| compound | space group | system | theory | VBM depth below vacuum [eV] |
|---|---|---|---|---|
| calcium zinc oxide (Ca3ZnO4) | P6_1 | (11-20) slab, from the bulk band edges | ML-r2SCAN | 4.2 |